{"compound": "InxGa1−xAs (x = 0.1875)–ZnSe heterointerface (substrate: GaAs(001))", "method": "ML-HSE06 + spin-orbit coupling", "remark": "this method failed a lab check", "conduction-band offset (ZnSe minus In0.1875Ga0.8125As) [eV]": 0.31}